Surrogate-model predictions

With estimated HSE06, we obtain for Sb on Ge's site next to interstitial K in diamond-cubic Ge in Fd-3m a binding energy (positive if they attract) (Sb_Ge(+1) + K_i(+1) + 2 e⁻ → Sb_Ge–K_i(0)) of -0.07 eV.

Calculations on the Zr–C complex (Zr_Ga–C_Ga) in GaN (gallium nitride) with ML-estimated HSE06 (remark: shallow levels aren't counted) yield a transition level above valence band (+2/+1) of 2.67 eV.

Calculations on diffusion of interstitial Co in 4H-silicon carbide (singly positive) with ML-predicted HSE06 yield a migration barrier of 2.29 eV.

With ML-predicted HSE06, we obtain for the N–Co complex (N_i–Co_i) in beta-gallium(III) oxide in C2/m (remark: shallow levels aren't counted) a transition level above valence band (+1/0) of 2.95 eV.

Calculations on diffusion of interstitial Se in anatase titanium dioxide (net charge +4) with estimated r2SCAN yield a migration barrier of 1.74 eV.

Calculations on the Sr–vacancy pair moving on the Y sublattice in bixbyite yttria (net charge -4) with ML-r2SCAN yield a migration barrier of 2.76 eV.

Calculations on the O–N complex (O_i–N_O) in monoclinic zirconium dioxide in P21/c with ML-HSE06 yield a binding energy (positive if they attract) (N_O(-1) + O_i(0) → N_O–O_i(-1)) of 0.54 eV.

With estimated HSE06, we obtain for the Cu–Ta complex (Cu_i–Ta_In) in InP (indium phosphide) a binding energy (positive if they attract) (Ta_In(0) + Cu_i(+1) → Ta_In–Cu_i(+1)) of 0.33 eV.

With ML-estimated r2SCAN, we obtain for the I–vacancy pair moving on the O sublattice in tetragonal STO (singly positive) a migration barrier of 2.39 eV.

With ML-predicted HSE06, we obtain for the complex formed by interstitial vanadium and Ba replacing Si in low quartz (silica) a binding energy (positive if they attract) (Ba_Si(0) + vanadium_i(+2) → Ba_Si–vanadium_i(+2)) of 2.18 eV.

With ML-HSE06, we obtain for the Zn–Ni complex (Zn_Al–Ni_Al) in AlAs (aluminum arsenide) (remark: shallow levels aren't counted) a transition level above valence band (-1/-2) of 0.97 eV.

With surrogate r2SCAN, we obtain for Cu migration by the interstitial mechanism in GaSb in F-43m (zinc-blende, charge 0) a migration barrier of 0.26 eV.

With surrogate r2SCAN, we obtain for diffusion of interstitial Pd in polar orthorhombic hafnia (net charge 0) a migration barrier of 1.21 eV.

With ML-predicted HSE06, we obtain for the P–Ca complex (P_N–Ca_Si) in β-silicon nitride in P63/m a binding energy (positive if they attract) (Ca_Si(0) + P_N(0) → Ca_Si–P_N(0)) of 2.52 eV.

With surrogate HSE06, we obtain for Se on O's site next to interstitial Mn in wurtzite ZnO in P63mc a binding energy (positive if they attract) (Se_O(0) + Mn_i(+3) → Se_O–Mn_i(+3)) of 0.21 eV.

Calculations on Na on W's site next to Re on W's site in 2H-WSe2 in P63/mmc with estimated HSE06 yield a binding energy (positive if they attract) (Na_W(-3) + Re_W(0) → Na_W–Re_W(-3)) of 1.16 eV.

With estimated HSE06, we obtain for I on O's site next to interstitial O in HfZrO4 in Pc (an ordered alloy) a binding energy (positive if they attract) (I_O(+1) + O_i(-2) → I_O–O_i(-1)) of 1.03 eV.

Calculations on the Ta–Ga complex (Ta_Cu–Ga_O) in cuprite copper(I) oxide with estimated HSE06 (remark: shallow levels aren't counted) yield a transition level below conduction band (+1/0) of 0.23 eV.

Calculations on Zn on Si's site next to interstitial K in diamond cubic Si in Fd-3m with ML-predicted HSE06 (remark: shallow levels aren't counted) yield a transition level below conduction band (+1/0) of 1.1 eV.

Calculations on the Zr–Ag complex (Zr_In–Ag_In) in cubic indium(III) oxide with estimated HSE06 yield a binding energy (positive if they attract) (Ag_In(0) + Zr_In(+1) → Ag_In–Zr_In(+1)) of 0.22 eV.

With estimated HSE06, we obtain for the Hf–B complex (Hf_La–B_La) in A-lanthana a binding energy (positive if they attract) (B_La(-2) + Hf_La(0) → B_La–Hf_La(-2)) of 0.71 eV.

With surrogate HSE06, we obtain for a vacancy of Al next to interstitial Cr in rhombohedral LaAlO3 in R-3c (remark: shallow levels aren't counted) a transition level above valence band (+1/0) of 1.38 eV.

With surrogate r2SCAN, we obtain for diffusion of interstitial Se in AlN (aluminum nitride) (net charge 0) a migration barrier of 1.31 eV.

With ML-HSE06, we obtain for the Ti–Ga complex (Ti_Ge–Ga_O) in alpha-quartz germania (remark: shallow levels aren't counted) a transition level above valence band (+1/0) of 3.34 eV.

Calculations on the Si–Cl complex (Si_C–Cl_C) in cubic diamond (carbon) with ML-HSE06 yield a binding energy (positive if they attract) (between neutral defects) of 0.44 eV.

With estimated HSE06, we obtain for Na on Al's site next to Si on O's site in theta-Al2O3 in C2/m a binding energy (positive if they attract) (Fermi level at the conduction band's bottom) of -1.34 eV.

With estimated HSE06, we obtain for Ti on Be's site next to a vacancy of O in wurtzite BeO in P63mc (remark: shallow levels aren't counted) a transition level above valence band (-1/-2) of 7.48 eV.

With estimated r2SCAN, we obtain for Hf migration by the interstitial mechanism in GaAs in F-43m (zinc-blende, charge +1) a migration barrier of 1.87 eV.

Calculations on the N–In complex (N_O–In_Mg) in MgO (magnesium oxide) with ML-HSE06 yield a binding energy (positive if they attract) (In_Mg(+1) + N_O(0) → In_Mg–N_O(+1)) of 0.15 eV.

With ML-predicted HSE06, we obtain for the La–In complex (La_Hf–In_Si) in zircon-type hafnium silicate (remark: shallow levels aren't counted) a transition level above valence band (0/-1) of 0.73 eV.

With estimated HSE06, we obtain for the Zr–Cu complex (Zr_In–Cu_In) in CuAu-I ordered InGaAs2 (alloy in an ordered configuration) a binding energy (positive if they attract) (between neutral defects) of 0.87 eV.

Calculations on the Si–Al complex (Si_Zn–Al_Ga) in InGaZnO4 (IGZO) in P2/m (alloy in an ordered configuration) with ML-HSE06 yield a binding energy (positive if they attract) (Fermi level at mid-gap) of 0.01 eV.